Estimated by a model fitted to DFT

ML-predicted r²SCAN+rVV10 predicts that P63/mmc Sc2O2S(0001) on R-3m NaRhO2(0001) has an interfacial work of separation of 0.7 J/m2.
ML-predicted r²SCAN+rVV10 predicts that I-42d ZnSnSb2(100) covered by P4/mmm FePt(001) (remark: this method failed a lab check: work of separation) has an interfacial work of separation of 2.7 J/m2.
ML-predicted r²SCAN+rVV10 gives ZnWO4(010) with a Cu(001) overlayer (remark: this method failed a lab check: a work of adhesion's change between two substrates) an interfacial work of separation of 0.92 J/m2.
ML-predicted r²SCAN+rVV10 predicts that Cmcm CaSO4(001) covered by Cmcm NbB(111) (remark: this method failed a lab check: work of separation) has an interfacial work of separation of 0.82 J/m2.
ML-predicted r²SCAN+rVV10 predicts that NaTaO3(010) with an Al(111) overlayer (remark: this method failed a lab check: a work of adhesion's change between two substrates) has an interfacial work of separation of 0.73 J/m2.
ML-predicted r²SCAN+rVV10 predicts that P63/mmc AuSn(0001) on Fm-3m Rb2S(111) (remark: this method failed a lab check: work of separation) has an interfacial work of separation of 0.8 J/m2.
ML-predicted r²SCAN+rVV10 predicts that P4/mmm NbRu(101) on Im-3m V(111) has an interfacial work of separation of 4.74 J/m2.
ML-predicted r²SCAN+rVV10 predicts that Pnnm OsAs2(010) covered by Pm-3m TiRe(110) (remark: this method failed a lab check: work of separation) has an interfacial work of separation of 3.82 J/m2.
ML-predicted r²SCAN+rVV10 gives Pm-3m SrTl(111) on R-3m Ba3P2O8(0001) (remark: this method failed a lab check: work of separation) an interfacial work of separation of 1.01 J/m2.
ML-predicted r²SCAN+rVV10 gives Fm-3m LaS(100) covered by Pm-3m TbZn(111) an interfacial work of separation of 1.56 J/m2.
ML-predicted r²SCAN+rVV10 gives P63/mmc Tm(10-11) on I4/mmm In(110) an interfacial work of separation of 2.39 J/m2.
ML-predicted r²SCAN+rVV10 gives P63/m Ti3Se4(11-20) on Pnma BiCuS2(001) (remark: this method failed a lab check: work of separation) an interfacial work of separation of 0.31 J/m2.
ML-predicted r²SCAN+rVV10 predicts that Fm-3m NaBr(110) covered by Pm-3m Ni3Si(110) (remark: this method failed a lab check: work of separation) has an interfacial work of separation of 0.99 J/m2.
ML-predicted r²SCAN+rVV10 predicts that P6_3/mmc Hf(0001) covered by P-6m2 MoP(10-11) has an interfacial work of separation of 4.69 J/m2.
ML-predicted r²SCAN+rVV10 gives P6/mmm YCu5(10-10) covered by P6_3/mmc Os(10-11) an interfacial work of separation of 4.25 J/m2.
ML-predicted r²SCAN+rVV10 gives F-43m AlAs(111)B covered by P6_3/mmc Re(0001) (remark: this method failed a lab check: work of separation) an interfacial work of separation of 2.85 J/m2.
ML-predicted r²SCAN+rVV10 predicts that P6_3/mmc K3Sb(0001) covered by Fm-3m ScB12(111) (remark: this method failed a lab check: work of separation) has an interfacial work of separation of 1.09 J/m2.
ML-predicted r²SCAN+rVV10 predicts that Pm-3m Ti3AlC(111) covered by Fm-3m Ag(110) has an interfacial work of separation of 2.67 J/m2.
ML-predicted r²SCAN+rVV10 gives P-3m1 Ni2In3(10-10) covered by Fm-3m Fe3Si(110) an interfacial work of separation of 2.74 J/m2.
ML-predicted r²SCAN+rVV10 gives Fm-3m K2Se(111) covered by Pm-3m YMg(110) (remark: this method failed a lab check: work of separation) an interfacial work of separation of 0.41 J/m2.
ML-predicted r²SCAN+rVV10 predicts that R-3m Y2C(0001) covered by P4/mmm NbRu(101) has an interfacial work of separation of 3 J/m2.
ML-predicted r²SCAN+rVV10 predicts that Im-3m V(110) covered by Pnma Pt3Ge2(101) has an interfacial work of separation of 4.3 J/m2.
ML-predicted r²SCAN+rVV10 gives Pnma Fe3C(110) covered by I4/mcm Ta2Si(101) an interfacial work of separation of 3.95 J/m2.
ML-predicted r²SCAN+rVV10 gives Pm-3n Mo3Ge(100) on Pm-3m LaMg(100) an interfacial work of separation of 2.79 J/m2.
ML-predicted r²SCAN+rVV10 gives Fm-3m Pd(110) on P63/mmc TlInS2(0001) (remark: this method failed a lab check: work of separation) an interfacial work of separation of 1.36 J/m2.
ML-predicted r²SCAN+rVV10 gives P4/mmm NbIr(101) covered by I4/mcm Ni2B(101) an interfacial work of separation of 4.54 J/m2.
ML-predicted r²SCAN+rVV10 gives P4/nmm LaCuOSe(100) on F-43m CdS(110) an interfacial work of separation of 0.66 J/m2.
ML-predicted r²SCAN+rVV10 predicts that TiN(001) with a Zr(0001) overlayer (remark: this method has passed no lab check, and failed one on pairs that react) has an interfacial work of separation of 3.25 J/m2.
ML-predicted r²SCAN+rVV10 predicts that Pm-3n V3Ge(110) on Fm-3m Co2MnGe(100) has an interfacial work of separation of 5.52 J/m2.
ML-predicted r²SCAN+rVV10 predicts that I4/mcm Mo2B(101) covered by Ibam V6Si5(110) has an interfacial work of separation of 4.89 J/m2.
ML-predicted r²SCAN+rVV10 gives P21/m TaS3(10-2) on Pm-3m FeNi3(110) an interfacial work of separation of 2.33 J/m2.
ML-predicted r²SCAN+rVV10 gives B-terminated ReB2(0001) with an Os(0001) overlayer (remark: this method has passed no lab check, and failed one on pairs that react) an interfacial work of separation of 4.64 J/m2.